ML-r2SCAN gives a neutral V$_{\mathrm{Zn}}$ center in YAgZn$_{4}$ in P6/mmm (Zn-rich) an unrelaxed E$_{form}$ of 1.08 eV.
ML-r2SCAN predicts that a neutral V$_{\mathrm{Ba}}$ center in NiRh$_{2}$Ba$_{2}$ in I4/mmm (Ba-rich) has an unrelaxed E$_{form}$ of 2.57 eV.
ML-r2SCAN gives a neutral Cu vacancy in YCuGa in Pnma (Cu-rich) an unrelaxed E$_{form}$ of 1.32 eV.
ML-r2SCAN+rVV10 gives a neutral Te vacancy in Ho2Te3 in I4/mmm (Te-rich) an unrelaxed E$_{form}$ of 3.73 eV.
ML-r2SCAN predicts that a neutral V$_{\mathrm{Ni}}$ center in NbNiPd in Pmmn (Ni-rich) has an unrelaxed E$_{form}$ of 2.09 eV.
ML-r2SCAN predicts that a neutral V$_{\mathrm{Ir}}$ center in YIr$_{2}$Zn$_{2}$ in P4/mmm (Ir-rich) has an unrelaxed E$_{form}$ of 1.77 eV.
ML-r2SCAN gives a neutral Cr vacancy in Cr3Se4 in C2/m (Cr-rich) an unrelaxed E$_{form}$ of 1.35 eV.
ML-r2SCAN predicts that a neutral Zn vacancy in ZnP2 in C2/c (Zn-rich) has an unrelaxed E$_{form}$ of 3.11 eV.
ML-r2SCAN gives a neutral V$_{\mathrm{Sr}}$ center in strontium aluminate in P2$_{1}$/c (Sr-rich) an unrelaxed E$_{form}$ of 11.7 eV.
ML-r2SCAN gives a neutral V$_{\mathrm{P}}$ center in Co$_{6}$TeP$_{3}$PdS$_{3}$ in R$\bar{3}$m (P-rich) an unrelaxed E$_{form}$ of 3.19 eV.
ML-r2SCAN gives a neutral V$_{\mathrm{Ge}}$ center in Tm$_{3}$Zr$_{10}$CuGe in R3m (Ge-rich) an unrelaxed E$_{form}$ of 3.60 eV.
ML-r2SCAN predicts that a neutral V$_{\mathrm{Ag}}$ center in AgPt$_{2}$S$_{4}$ in P2/m (Ag-rich) has an unrelaxed E$_{form}$ of 1.00 eV.
ML-r2SCAN gives a neutral V$_{\mathrm{As}}$ center in CaZn$_{2}$As$_{2}$ in Pnma (As-rich) an unrelaxed E$_{form}$ of 3.27 eV.
ML-r2SCAN predicts that a neutral Y vacancy in YVB4 in Pbam (Y-rich) has an unrelaxed E$_{form}$ of 6.0 eV.
ML-r2SCAN gives a neutral Ir vacancy in Al21Fe3Ir35Rh4 in R3m (Ir-rich) an unrelaxed E$_{form}$ of 1.15 eV.
ML-r2SCAN gives a neutral V$_{\mathrm{Y}}$ center in YIrGe$_{3}$ in R3 (Y-rich) an unrelaxed E$_{form}$ of 3.98 eV.
ML-r2SCAN predicts that a neutral V$_{\mathrm{Zn}}$ center in Ca$_{2}$ZnSi in P2$_{1}$/m (Zn-rich) has an unrelaxed E$_{form}$ of 1.28 eV.
ML-r2SCAN gives a neutral N vacancy in Ca2InN in Cmcm (N-rich) an unrelaxed E$_{form}$ of 2.42 eV.
ML-r2SCAN predicts that a neutral V$_{\mathrm{In}}$ center in ordered In$_{1.5}$Ga$_{0.5}$O$_{3}$ in R$\bar{3}$ (In-rich) has an unrelaxed E$_{form}$ of 10.0 eV.
ML-r2SCAN gives a neutral V$_{\mathrm{Pd}}$ center in LaPd$_{5}$Zn$_{2}$ in I4/mmm (Pd-rich) an unrelaxed E$_{form}$ of 1.32 eV.
ML-r2SCAN predicts that a neutral V$_{\mathrm{Sn}}$ center in Ba$_{5}$Sn$_{3}$ in P6$_{3}$/mcm (Sn-rich) has an unrelaxed E$_{form}$ of 2.18 eV.
ML-r2SCAN+rVV10 predicts that a neutral V$_{\mathrm{Br}}$ center in C$_{14}$H$_{20}$Br$_{3}$ISb$_{2}$ in C2/c (Br-rich) has an unrelaxed E$_{form}$ of 2.46 eV.
ML-r2SCAN predicts that a neutral V$_{\mathrm{Lu}}$ center in LuCuO$_{2}$ in P6$_{3}$/mmc (Lu-rich) has an unrelaxed E$_{form}$ of 13.0 eV.
ML-r2SCAN gives a neutral V$_{\mathrm{Ge}}$ center in MgMnGe in P4/nmm (Ge-rich) an unrelaxed E$_{form}$ of 2.61 eV.